Estimates, from a fitted model

Columns: ML-estimated band gap [eV]; ML-estimated bulk modulus [GPa]
K2Hg3Te4 is 1.48 21
WSe₀.₂₅S₁.₇₅ is 1.98 60
As0.11P0.89 is 0.30 28
RuSi0.82Ge0.18 is 0.29 210
Cu₀.₂₃₂₅Na₀.₆₉₇₅Cd₂.₁₅Ga₀.₉₃Se₄ is 1.95 41
Tl₂Cd₃O₄ (thallium cadmium oxide) is 2.14 55
Fe₀.₃₆Mn₀.₆₄Zn₂SiH₂O₆ is 3.85 100
KTlZrS₃ (potassium thallium zirconium sulfide) (#63) is 1.79 31
Lu₀.₉₆Al₀.₀₄MnO₃ (lutetium aluminum manganese oxide) is 1.20 180
Rb2LiScCl6 is 5.77 22
Ba₃Fe₀.₉₄Al₀.₀₆S₄Cl is 1.67 41
RbHoZnSe3 is 2.51 29
MnSrMo₃O₈ (manganese strontium molybdenum oxide) (#186) is 1.16 140
Sr₂VGaO₆ (strontium vanadium gallium oxide) is 2.49 160
CoGe₃TeSe₄S₃ is 1.50 25
InAg3P2 is 0.57 80
Hg0.1Al0.9As0.8Te0.2 is 1.74 65
InHgBiTe₄Sb₂ is 0.50 34
Ba₂GdAl₀.₉₆Ga₀.₀₄Se₅ is 2.57 43
As₃BiAg₄Se₇ is 0.92 53
Ge₀.₉Si₀.₁I₄ is 2.22 9
SrHfGeO₄ is 3.74 110
K₀.₉Rb₀.₁BiS₂ (potassium rubidium bismuth sulfide) is 1.35 39
NaGeAsS₄ is 2.46 20
Na₀.₉₄Rb₀.₀₆Ge₃P₃ is 2.06 32
Sn₀.₈₉Co₀.₁₁O₂ (tin cobalt oxide) is 3.46 210
Sb0.2P1.8Pd is 0.54 120
Cs₉ZnBi₆Br₂₉ (cesium zinc bismuth bromide) is 2.59 13
Cs₂OsI₆ (cesium osmium iodide) is 1.15 12
Sm₂Si₃O₃N₁.₆P₂.₄ is 2.34 90
H9Se6PBrNO is 2.63 15
Rh₀.₉₅Ir₀.₀₅SbSe₄ is 0.87 44